compound & symmetry & theory & Im ε$_{inter}$ at ħω = 3 eV \\
\hline
ZrGa4Al2 & Immm & ML-r2SCAN & 24.8 \\
Sr2BiF8 & Immm & ML-r2SCAN & 0.446 \\
CaMgAg$_{6}$ & Pmm2 & ML-r2SCAN & 2.55 \\
Ba$_{4}$Nb$_{14}$O$_{23}$ & Cmmm & ML-r2SCAN & 6.11 \\
La10Ga12Ir6Rh & P-62m & ML-r2SCAN & 15.1 \\
MnZr$_{2}$Ti$_{2}$ & P4/mbm & ML-r2SCAN & 16.3 \\
Mo4Ti5Co & P4/mmm & ML-r2SCAN & 20.4 \\
PtAu$_{2}$Zn & P4mm & ML-r2SCAN & 8.6 \\
La$_{2}$RhIr$_{3}$ & R-3m & ML-r2SCAN & 16.1 \\
Hf$_{2}$TaZn & P4/mmm & ML-r2SCAN & 16.2 \\
Y$_{2}$Ag$_{2}$GeSi & P3m1 & ML-r2SCAN & 11.9 \\
MgV$_{2}$S$_{4}$ & Fd-3m & ML-r2SCAN+rVV10 & 3.36 \\
In$_{2}$Pt & P-62m & ML-r2SCAN & 12.1 \\
Hf$_{2}$CuZn$_{3}$ & Pmm2 & ML-r2SCAN & 9.3 \\
TiIn$_{3}$ & I4/mmm & ML-r2SCAN & 24.3 \\
Ta3In2Ni2 & Immm & ML-r2SCAN & 17.9 \\